Surrogate-model predictions

ML-predicted HSE06 run on baddeleyite-type HfO2, calcium atom occupying a hafnium site beside calcium at a hafnium site finished: energy gain upon Ca_Hf(-2) + Ca_Hf(-2) → Ca_Hf–Ca_Hf(-4) = -0.78 eV
surrogate HSE run on diamond-cubic germanium, substitutional C atom neighboring a substitutional vanadium atom (remark: shallow levels aren't counted) finished: (-1/+1) defect level above the top of the valence band = 0.21 eV
surrogate HSE06 run on anatase TiO2 (space group I41/amd), In_Ti substitution beside F at an O site finished: binding energy (positive if they attract) (F_O(+1) + In_Ti(-1) → F_O–In_Ti(0)) = 0.18 eV
surrogate HSE06 run on 2H-WSe2 (space group P63/mmc), Sn substituting for W next to a vacancy on the Se site (remark: shallow levels aren't counted) finished: energy of the 0/-1 transition below the conduction band bottom = 1.21 eV
ML-HSE06 run on diamond cubic Si, nearest-neighbor pair of B on the Si site and As at a Si site finished: binding energy (positive if they attract) (As_Si(+1) + B_Si(-1) → As_Si–B_Si(0)) = 0.37 eV
ML-HSE06 run on β-Si3N4, Mg-on-Si substitution with Re substituting for Si as its nearest neighbour (remark: shallow levels aren't counted) finished: transition level for -2/-3 relative to the VBM = 5.26 eV
ML-predicted HSE06 run on zincite (ZnO), Cu substituting for Zn directly beside Cu substituting for Zn finished: binding energy with the Fermi level at the conduction band's bottom = 0.22 eV
ML-HSE06 run on Hf0.5Zr0.5O2 in hafnia's polar orthorhombic form, with Hf and Zr in alternate (001) planes, Lu-on-Hf substitution next to interstitial H (remark: shallow levels aren't counted) finished: +1/0 ionization level above the VBM = 0.45 eV
ML-predicted HSE06 run on 4H-SiC, Ti on C's site next to interstitial N finished: pair binding energy at total charge 0 = 0.81 eV
estimated HSE06 run on rock-salt MgO, nearest-neighbour configuration of an extra Cl atom between lattice sites and Cl on the O sublattice finished: binding energy (positive if they attract) (between neutral defects) = 3.07 eV
ML-HSE06 run on fluorite CeO2, single C interstitial next to the Re_Ce substitutional defect (remark: shallow levels aren't counted) finished: 0/-1 level, VBM-referenced = 2.95 eV
ML-predicted HSE06 run on beta-Ga2O3 (space group C2/m), extra O atom between lattice sites adjacent to a single Ga vacancy (remark: shallow levels aren't counted) finished: distance of the +1/0 level below the conduction band = 2.6 eV